Estimated by a model fitted to DFT

estimated r2SCAN+rVV10 gives Ta4AlC3(0001) (P63/mmc) on TaC(100) (Fm-3m) a work of interfacial separation of 3.7 J m-2.

estimated r2SCAN+rVV10 predicts that Pm-3m LaMg(110) on R-3m Ba2NF(01-12) (remark: this method failed a lab check: work of separation) has a work of interfacial separation of 0.3 J m-2.

estimated r2SCAN+rVV10 gives LaZn5(0001) (P6/mmm) on CuAu(001) (P4/mmm) a work of interfacial separation of 3.3 J m-2.

estimated r2SCAN+rVV10 predicts that ScPt3(110) (Pm-3m) on NbP(101) (I41md) has a work of interfacial separation of 3.9 J m-2.

estimated r2SCAN+rVV10 predicts that P6/mmm YCu5(11-21) on I4/mmm Mn2Au(001) has a work of interfacial separation of 2.7 J m-2.

estimated r2SCAN+rVV10 predicts that Pnma NdRhO3(100) on F-43m YNiSb(110) has a work of interfacial separation of 2.8 J m-2.

estimated r2SCAN+rVV10 predicts that In(001) (I4/mmm) on MoS2(0001) (P63/mmc) (remark: this method failed a lab check: work of separation) has a work of interfacial separation of 0.4 J m-2.

estimated r2SCAN+rVV10 predicts that R-3c InBO3(10-11) on R-3 ZnPtF6(01-12) has a work of interfacial separation of 0.5 J m-2.

estimated r2SCAN+rVV10 predicts that La-ended X1 oxyorthosilicate-type La2SiO5(010) covered by Al(111) (remark: this method failed a lab check: a work of adhesion's change between two substrates) has a work of separation (WoS) of 1.3 J m-2.

estimated r2SCAN+rVV10 gives Fe4N(111) (Pm-3m) on Pt3Ge(101) (I4/mcm) a work of interfacial separation of 4.4 J m-2.

estimated r2SCAN+rVV10 gives P-31m Ta2N(10-10) on C2/m Ta2Te3(20-1) a work of interfacial separation of 1.5 J m-2.

estimated r2SCAN+rVV10 predicts that TaAs(001) (I41md) on HfIr3(100) (Pm-3m) has a work of interfacial separation of 5.4 J m-2.

estimated r2SCAN+rVV10 gives Ta2C(0001) (P-3m1) on GdSb(100) (Fm-3m) a work of interfacial separation of 2.9 J m-2.

estimated r2SCAN+rVV10 gives LiH(100) (Fm-3m) on ZnSe(100) (F-43m) a work of interfacial separation of 0.6 J m-2.

estimated r2SCAN+rVV10 predicts that Nb2B3(010) (Cmcm) on La2SiO5(100) (P21/c) (remark: this method failed a lab check: work of separation) has a work of interfacial separation of 1.8 J m-2.

estimated r2SCAN+rVV10 gives Pt(110) (Fm-3m) on MgTiO3(01-12) (R-3) (remark: this method failed a lab check: work of separation) a work of interfacial separation of 1.7 J m-2.